Li₆Ti₂O₇(1-12) in P-1 / ML-r2SCAN+rVV10 / ionization energy: 5.56 eV
BaPdF6 in R-3m, (11-20) surface / ML-r²SCAN / ionization energy: 8.86 eV
MgBe₄Se₃S₂(010) in Cmc2₁ / ML-r2SCAN+rVV10 / ionization energy: 6.42 eV
gallium(III) nitride(100) in P4₂/mnm / ML-r²SCAN / ionization energy: 5.93 eV
sodium ditungstate(311) in Cmce / ML-r²SCAN / ionization energy: 7.38 eV
AgCuF3 in P21/c, (001) surface / ML-r2SCAN+U+rVV10 / ionization energy: 6.80 eV
hafnium orthosilicate(102) in P2₁2₁2 / ML-r2SCAN+rVV10 / ionization energy: 7.44 eV
Nb₃SBr₆Cl(010) in Cm / ML-r2SCAN+rVV10 / ionization energy: 5.55 eV
zinc carbonate(10-12) in P3₁21 / ML-r²SCAN / ionization energy: 7.00 eV
Y₂Nb₂OsPtO₁₂(010) in I222 / ML-r²SCAN / ionization energy: 5.75 eV
SrLaAlSiO6 in P4mm, (110) surface / ML-r²SCAN / ionization energy: 6.21 eV
MoSi₂O₇(001) in Pnc2 / ML-r2SCAN+rVV10 / ionization energy: 8.58 eV
La7In4Te3As7S29 in I41/acd, (101) surface / ML-r²SCAN / ionization energy: 5.46 eV
Pb2Cd3(SeO3)4I2 in P2/c, (100) surface / ML-r²SCAN / ionization energy: 6.63 eV
ZnScAlO4 in Imma, (121) surface / ML-r²SCAN / ionization energy: 5.93 eV
CaAs₄O₁₁(010) in Cmcm / ML-r²SCAN / ionization energy: 8.35 eV
C in Fd-3m, (111) surface / ML-r²SCAN / ionization energy: 6.07 eV
Zn₂SeO₅(510) in C2/c / ML-r²SCAN / ionization energy: 7.33 eV
Ge3SiTe4 in Pmn21, (010) surface / ML-r2SCAN+rVV10 / ionization energy: 4.46 eV
Hf₃Zr₂Al₆GeC₆N₆(13-3) in Cc / ML-r2SCAN+rVV10 / ionization energy: 4.35 eV
Sc₃FeO₆(021) in Pnma / ML-r2SCAN+rVV10 / ionization energy: 5.57 eV
KHTeO4 in Pc, (100) surface / ML-r2SCAN+rVV10 / ionization energy: 6.01 eV
Sr4Zn3CdCu4O12 in R3m, (11-20) surface / ML-r²SCAN / ionization energy: 4.36 eV
SrAlSnH(11-20) in P3m1 / ML-r2SCAN+rVV10 / ionization energy: 4.17 eV